ML estimates for possibly hypothetical materials (not calculations)

ML-r²SCAN run on gallium antimonate [Cmcm, orthorhombic], (112) slab, from the bulk band edges finished: ionization energy = 8.01 eV
ML-r²SCAN+U run on Al2CrH9 [R-3c, rhombohedral], (11-20) slab, from the bulk band edges finished: ionization energy = 6.54 eV
ML-HSE run on CsNaO [I4/mmm], (001) surface, from the bulk band edges finished: ionization energy = 2.32 eV
ML-r²SCAN run on perovskite ErScO3, (100) slab, from the bulk band edges (remark: 4f levels left out) finished: ionization energy = 6.40 eV
ML-HSE run on YPaO4 [I4_1/a, tetragonal], (112) slab, from the bulk band edges finished: ionization energy = 7.55 eV
ML-r²SCAN run on BaTiSn2O7 [Cmcm], (010) surface, from the bulk band edges finished: ionization energy = 5.81 eV
ML-r²SCAN+U run on zinc difluoride [P4_2/mnm, tetragonal], (101) slab, from the bulk band edges finished: ionization energy = 8.71 eV
ML-HSE run on Pb2MgTeO6 [Fm-3m], (111) surface, from the bulk band edges finished: ionization energy = 5.85 eV
ML-HSE run on Ba2Ca5N3O14F3 [P-1, triclinic], (112) slab, from the bulk band edges finished: ionization energy = 6.58 eV
ML-r²SCAN run on Al8Si3C9 [R-3, rhombohedral], (01-12) slab, from the bulk band edges finished: ionization energy = 4.55 eV
ML-HSE run on CuBe2O2F [R-3m, rhombohedral], (0001) slab, from the bulk band edges finished: ionization energy = 7.40 eV
ML-r²SCAN run on iron diselenide [Pa-3, cubic], (110) slab, from the bulk band edges finished: ionization energy = 5.41 eV
ML-HSE run on KOsBeH7 [P63mc], (10-10) surface, from the bulk band edges finished: ionization energy = 6.24 eV
ML-r²SCAN run on BaZn2Ge2S7 [Cmcm], (111) surface, from the bulk band edges finished: ionization energy = 6.13 eV
ML-HSE run on LiYMgF6 [P312, trigonal], (11-22) slab, from the bulk band edges finished: ionization energy = 10.99 eV
ML-HSE run on iron sesquioxide [Pbcn, orthorhombic], (100) slab, from the bulk band edges finished: ionization energy = 6.62 eV